According to ML-r2SCAN+rVV10 with HSE06 band edges, a SrCl<sub>2</sub>(111)/NaHoS<sub>2</sub>(0001) heterostructure (remark: 4f levels left out) has a valence offset (film less substrate) of -3.32 eV.
At the ML-r2SCAN+rVV10 with HSE06 band edges level, a BaWO<sub>4</sub>(101)/trigonal La<sub>2</sub>O<sub>3</sub>(0001) heterostructure, lattice match 2 shows a valence offset (film less substrate) of -1.46 eV.
According to ML-r2SCAN+rVV10 with HSE06 band edges, a WS<sub>2</sub>(0001)/BaO(100) heterostructure has a valence offset (film less substrate) of -0.33 eV.
According to ML-r2SCAN+rVV10 with HSE06 band edges, an YScO<sub>3</sub>(001)/InSe(0001) (P6<sub>3</sub>/mmc) heterostructure has a valence offset (film less substrate) of -0.71 eV.
According to ML-r2SCAN+rVV10 with HSE06 band edges, a TiS<sub>2</sub>(0001)/InNbO<sub>4</sub>(010) heterostructure has a valence offset (film less substrate) of 1.50 eV.
According to ML-r2SCAN+rVV10 with HSE06 band edges, P42/mnm TiO2(100) on P3221 SiO2(10-10) has a valence offset (film less substrate) of 1.29 eV.
At the ML-r2SCAN+rVV10 with HSE06 band edges level, a SnO<sub>2</sub>(110)/Al<sub>5</sub>C<sub>3</sub>N(0001) heterostructure shows a valence offset (film less substrate) of -2.77 eV.
According to ML-r2SCAN+rVV10 with HSE06 band edges, a SrF<sub>2</sub>(110)/cubic BN(110) heterostructure has a valence offset (film less substrate) of -3.40 eV.
According to ML-r2SCAN+rVV10 with HSE06 band edges, a rhombohedral Al<sub>2</sub>O<sub>3</sub>(01-12)/tetragonal BaTiO<sub>3</sub>(100) heterostructure has a valence offset (film less substrate) of -0.62 eV.
At the ML-r2SCAN+rVV10 with HSE06 band edges level, a CsF(100)/MgGeN<sub>2</sub>(010) heterostructure shows a valence offset (film less substrate) of -2.95 eV.
At the ML-r2SCAN+rVV10 with HSE06 band edges level, an AlGa<sub>3</sub>N<sub>4</sub>(010) [wurtzite (11-20)]/Ca<sub>3</sub>VN<sub>3</sub>(100) heterostructure shows a valence offset (film less substrate) of -1.52 eV.
At the ML-r2SCAN+rVV10 with HSE06 band edges level, a CaPtO<sub>3</sub>(110)/MoO<sub>3</sub>(100) heterostructure shows a valence offset (film less substrate) of 1.93 eV.
According to ML-r2SCAN+rVV10 with HSE06 band edges, a BaSiF<sub>6</sub>(11-20)/Bi<sub>2</sub>Te<sub>2</sub>Se(0001) heterostructure has a valence offset (film less substrate) of -5.05 eV.
At the ML-r2SCAN+rVV10 with HSE06 band edges level, a RbDyO<sub>2</sub>(10-14)/NaInS<sub>2</sub>(10-11) heterostructure (remark: 4f levels left out) shows a valence offset (film less substrate) of 0.37 eV.
According to ML-r2SCAN+rVV10 with HSE06 band edges, a CuGaO<sub>2</sub>(11-20)/hexagonal CdSe(11-20) heterostructure has a valence offset (film less substrate) of 0.24 eV.
According to ML-r2SCAN+rVV10 with HSE06 band edges, a SrBiO<sub>3</sub>(10-1)/Rb<sub>2</sub>O(110) heterostructure has a valence offset (film less substrate) of 0.05 eV.
At the ML-r2SCAN+rVV10 with HSE06 band edges level, Fm-3m SrF2(111) on R-3m TlBiS2(0001), fit 2 shows a valence offset (film less substrate) of -5.21 eV.
At the ML-r2SCAN+rVV10 with HSE06 band edges level, a BaO<sub>2</sub>H<sub>2</sub>(10-1)/LiAlGe(100) heterostructure shows a valence offset (film less substrate) of -4.64 eV.
At the ML-r2SCAN+rVV10 with HSE06 band edges level, P2/c ZnWO4(010) on I-42d CuGaSe2(101) shows a valence offset (film less substrate) of -2.67 eV.
At the ML-r2SCAN+rVV10 with HSE06 band edges level, a cubic ZnS(110)/AlN(11-20) heterostructure shows a valence offset (film less substrate) of 0.86 eV.
According to ML-r2SCAN+rVV10 with HSE06 band edges, P4/nmm PrSF(001) on F-43m GaAs(111)A, fit 2 (remark: 4f levels left out) has a valence offset (film less substrate) of -2.15 eV.
At the ML-r2SCAN+rVV10 with HSE06 band edges level, a KAlF<sub>4</sub>(001)/InSe(0001) (P-6m2) heterostructure shows a valence offset (film less substrate) of -2.50 eV.
At the ML-r2SCAN+rVV10 with HSE06 band edges level, a trigonal Pr<sub>2</sub>O<sub>3</sub>(01-11)/La<sub>2</sub>Zr<sub>2</sub>O<sub>7</sub>(110) heterostructure (remark: 4f levels left out) shows a valence offset (film less substrate) of 0.50 eV.
At the ML-r2SCAN+rVV10 with HSE06 band edges level, a BaSiO<sub>3</sub>(001)/SiS<sub>2</sub>(110) heterostructure, lattice match 2 shows a valence offset (film less substrate) of 0.35 eV.